Output of a DFT surrogate.

We ran an ML model of a dielectric-dependent hybrid + SOC on the PbTiO3/BiInO3 heterojunction, (001) orientation, at the in-plane lattice constant of BaSn0.5Ge0.5O3 (remark: this method failed a lab check) and found that its conduction-band edge of BiInO3 above that of PbTiO3 is 0.95 eV.

We ran ML-DFT (PBEsol) on Pr3AsN3 [P4/mbm, No. 127] and found that its incompressibility is 101 GPa.

We ran ML-r²SCAN with HSE06 band edges on Gd3Si5 on ZnS(001) (remark: this method failed a lab check; 4f levels left out) and found that its electron barrier height is 0.98 eV.

When the (22-1) surface of Na4Li8Mo3O15 [Cm] (from the bulk band edges) is calculated with ML-DFT (r2SCAN), the valence band maximum below the vacuum level is 5.45 eV.

We ran an ML model of a dielectric-dependent hybrid + SOC on Ba0.5Sr0.5Hf0.5Ti0.5O3/CaHfO3 on AgNbO3(001) (remark: this method failed a lab check) and found that its valence-band edge of Ba0.5Sr0.5Hf0.5Ti0.5O3 above that of CaHfO3 is 0.21 eV.

We ran ML-r²SCAN+U on Cs2CaPu3O12 [P-1, No. 2] (temperature: 300 K) and found that its kL (no isotope scattering) is 1.36 W/m·K.

When In(101)/AlF3(11−20) is calculated with ML-r²SCAN+rVV10 with HSE06 band edges, the electron barrier height is 1.14 eV.

We ran ML-hybrid DFT (HSE06) on the (110) face of cadmium selenate (CdSeO4) [Cmcm, No. 63] (from the bulk band edges) and found that its valence band maximum below the vacuum level is 9.82 eV.

We ran ML-DFT (r2SCAN) on MgPb3 [Pm-3m, No. 221] and found that its predicted VBM–CBM gap is 0.00 eV.

When CsSm5Bi6Te11Se18 [C2/m, No. 12] is calculated with ML-r²SCAN+rVV10 (remark: 4f levels left out), the predicted VBM–CBM gap is 0.62 eV.

When a Se_Sn center in SnSeO [P3m1, No. 156] (growth conditions giving the lowest defect formation energy) is calculated with ML-r²SCAN+rVV10 with HSE06 band edges (remark: further charges may be stable), the defect formation energy at mid-gap is 1.81 eV.

When a-Zn0.44Si0.42W0.14O1.7 is calculated with ML-DFT (r2SCAN) (remark: a learned potential made the glass), the static relative permittivity εr is 7.7.

We ran ML-r²SCAN+U on Fe2Ga2O7 [Fd-3m, No. 227] and found that its incompressibility is 212 GPa.

We ran an ML model of the study of adsorption in HSE06+D4 (starting from r²SCAN's structures) on the (10-10) surface of Hf3RuAl3Si2 [P-62m] and found that its CO adsorption energy (HSE06+D4) is -2.28 eV.

When a W_Nb center in niobium pentoxide (Nb2O5) [C2/m, No. 12] is calculated with ML-hybrid DFT (HSE06) (remark: further charges may be stable), the charge-state transition level (+1/0) referenced to the VBM is 3.22 eV.

When PtGe5 [P6/mmm] is calculated with ML-DFT (r2SCAN), the electrical resistivity at 300 K is 31.3 μΩ-cm.

When NaSbSe2(110) [C2/c, No. 15] is calculated with ML-DFT (r2SCAN), the valence band maximum below the vacuum level is 4.35 eV.

When the (20-1) surface of La3YCo2 [C2/m] is calculated with ML-RPBE, the RPBE-calculated carbon adsorption energy ΔE_C* is 1.92 eV.

We ran ML-r²SCAN+rVV10 on a-H-Si-N (34 at.% Si and 28 at.% N, balance H, mass density 1.587 g cm⁻³) (remark: a learned potential made the glass) and found that its ΔE_form is -0.49 eV per atom.

We ran ML-DFT (r2SCAN) on ScHf2Al9 [P4/mmm, No. 123] and found that its formation energy per atom is -0.45 eV per atom.

When the Ti host with Te solute at T = 400 K is calculated with ML-DFT (r2SCAN), the segregation free energy at grain boundaries (ΔF_seg) is -0.47 eV.

We ran ML-hybrid DFT (HSE06) on a Ge_Se center in Ba2SiSe4 [P21/m, No. 11] (remark: further charges may be stable) and found that its charge-state transition level (0/-1) referenced to the VBM is 1.86 eV.

We ran ML-DFT (r2SCAN) on La2MgRh3 [P-3m1, No. 164] and found that its G-modulus is 24.6 GPa.

We ran ML-r²SCAN+rVV10 on a-Si0.75Zn0.25O1.75 (remark: a learned potential made the glass) and found that its ΔE_form is -2.69 eV per atom.

When a v_Ca center in Ca2BiF [Cmcm, No. 63] (growth conditions giving the lowest defect formation energy) is calculated with ML-r²SCAN with HSE06 band edges (remark: further charges may be stable), the defect formation energy at mid-gap is 0.80 eV.

When Zr2Ga2CuAuSe8 [P-1, No. 2] is calculated with ML-DFT (r2SCAN), the average electron effective mass is 0.58 m_0.

We ran ML-DFT (r2SCAN) on Yb9Sm6Sb5O15 [P-3m1, No. 164] (remark: 4f levels left out) and found that its predicted VBM–CBM gap is 0.00 eV.

We ran ML-DFT (r2SCAN) on (W,Mo)Ox-inserted amorphous SiO2/HfO2 (inserted cations: 75% W, 25% Mo) (remark: a learned potential made the glass; this method failed a lab check; the HfO2 is largely crystalline) and found that its threshold-voltage change (ΔVTH) is -0.211 V.

When AgSbSe2 [Pnma] is calculated with ML-HSE06+D3, the predicted VBM–CBM gap is 1.40 eV.

When YIrIn [P-62m, No. 189] is calculated with ML-DFT (r2SCAN), the incompressibility is 120 GPa.

When NaSr6V4BrO16 [Pnma, No. 62] is calculated with ML-DFT (r2SCAN), the high-frequency dielectric constant ε∞ (r2SCAN) is 3.33.

We ran ML-DFT (r2SCAN) on Ti3V2Mn3 [Immm, No. 71] and found that its formation energy per atom is -0.09 eV per atom.